Estimates for ideal, clean interfaces

crystal; method; remark; interface separation energy [J m⁻²]
cubic NbN (100) on bcc Li (111); ML-r2SCAN+rVV10; -; 1.8
orthorhombic CrB (111) on cubic ScPt3 (100); ML-r2SCAN+rVV10; -; 4.1
P4mm PbTiO3(100) on P21/c As2S3(010); ML-r2SCAN+rVV10; -; 0.6
tetragonal Mo5Ge3 (110) on cubic SrCl2 (110); ML-r2SCAN+rVV10; this method failed a lab check: work of separation; 0.9
hexagonal YCu5 (0001) on bcc Ra (110); ML-r2SCAN+rVV10; -; 1.6
orthorhombic Pd3B (001) on trigonal Te (10-10); ML-r2SCAN+rVV10; this method failed a lab check: work of separation; 1.4
A15 Nb3Au (100) on ZrSi2-type HfGe2 (010); ML-r2SCAN+rVV10; -; 3.9
CsCl-type YbIn (110) on orthorhombic HfSi (110); ML-r2SCAN+rVV10; -; 2.1
tetragonal PdHg (101) on half-Heusler NdPdBi (110); ML-r2SCAN+rVV10; this method failed a lab check: work of separation; 1.8
cubic ScAl3 (100) on TiSi2 (010) (Cmcm); ML-r2SCAN+rVV10; -; 2.9
rhombohedral KHoS2 (10-14) on cubic CaSe (100); ML-r2SCAN+rVV10; -; 1.1
orthorhombic GeS (001) on cubic Cs2PbCl6 (110); ML-r2SCAN+rVV10; -; 0.4